Estimated by a model fitted to DFT

compound & symmetry & system & functional & result \\
\hline
litharge-type SnO & - & As on interstitial sites carrying total charge +5 & surrogate r2SCAN & migration barrier 1.37 eV \\
CdTe & - & interstitial Sb atom, q = +1, zinc-blende & ML-estimated r2SCAN & energy barrier for diffusion (excluding formation) 0.57 eV \\
Y2O3 & Ia-3 & Se interstitial, q = +2, bixbyite & ML-predicted r2SCAN & energy barrier for diffusion (excluding formation) 1.44 eV \\
wurtzite BeO & - & -2 state of vacancy-mediated W_Be (V_Be partner) & ML-estimated r2SCAN & migration barrier 2.96 eV \\